Estimated by a model fitted to DFT

Q: What does surrogate DFT (r2SCAN) give for interstitial Co (Coᵢ) diffusion in rutile germanium(IV) oxide [P4₂/mnm] (q = +2)?
A: The migration barrier is 0.51 eV.

Task: estimate the ML-DFT (r2SCAN) result for interstitial B (Bᵢ) diffusion in zinc-blende gallium(III) antimonide [F4̄3m] (q = 0).
Answer: migration barrier 0.79 eV

Q: What does estimated hybrid DFT (HSE06) give for F migration by the vacancy mechanism in GaAs [F-43m] (zinc-blende, on As's site, paired with a vacancy of As, charge +3)?
A: The migration barrier is 2.28 eV.

Task: estimate the ML-predicted DFT (r2SCAN) result for diffusion of the Si_{N}-v_{N} complex in rock-salt titanium(III) nitride [Fm3̄m].
Answer: migration barrier 4 eV

Task: estimate the ML-predicted hybrid DFT (HSE06) result for diffusion of the As_{S}-v_{S} complex in zinc-blende ZnS [F4̄3m] (q = -1).
Answer: migration barrier 2.78 eV

Task: estimate the surrogate DFT (r2SCAN) result for diffusion of the Nb_{C}-v_{C} complex in rock-salt tantalum(IV) carbide [Fm3̄m].
Answer: migration barrier 4.19 eV

Q: What does ML-DFT (r2SCAN) give for interstitial W (Wᵢ) diffusion in tetragonal zirconium(IV) oxide [P4₂/nmc] (q = +3)?
A: The migration barrier is 2.58 eV.

Task: estimate the ML-estimated DFT (r2SCAN) result for Fe migration by the interstitial mechanism in Si [Fd-3m] (diamond-cubic, charge +2).
Answer: migration barrier 0.68 eV

Q: What does ML-DFT (r2SCAN) give for Sn migration by the vacancy mechanism in CdTe [F-43m] (zinc-blende, on Cd's site, paired with a vacancy of Cd, charge 0)?
A: The migration barrier is 1.47 eV.

Task: estimate the ML-estimated DFT (r2SCAN) result for interstitial Pt (Ptᵢ) diffusion in zinc-blende gallium monophosphide [F4̄3m] (q = +2).
Answer: migration barrier 1.01 eV

Task: estimate the surrogate hybrid DFT (HSE06) result for interstitial Br (Brᵢ) diffusion in bulk 2H-tungsten(IV) selenide [P6₃/mmc] (q = +1).
Answer: migration barrier 0.87 eV

Q: What does ML-predicted hybrid DFT (HSE06) give for Sn migration by the interstitial mechanism in Si2N2O [Cmc21] (orthorhombic, charge +4)?
A: The migration barrier is 1.52 eV.

Q: What does surrogate DFT (r2SCAN) give for P migration by the vacancy mechanism in MgO [Fm-3m] (rock-salt, on O's site, paired with a vacancy of O, charge +3)?
A: The migration barrier is 2.59 eV.

Q: What does estimated DFT (r2SCAN) give for Mn migration by the vacancy mechanism in Ga2O3 [C2/m] (β-phase, on Ga's site, paired with a vacancy of Ga, charge -1)?
A: The migration barrier is 2.6 eV.

Q: What does ML-predicted hybrid DFT (HSE06) give for interstitial Ar (Arᵢ) diffusion in zircon-type hafnium(IV) silicate [I4₁/amd] (q = 0)?
A: The migration barrier is 0.16 eV.

Q: What does ML-DFT (r2SCAN) give for diffusion of the Bi_{Co}-v_{Co} complex in hcp cobalt metal [P6₃/mmc]?
A: The migration barrier is 1.13 eV.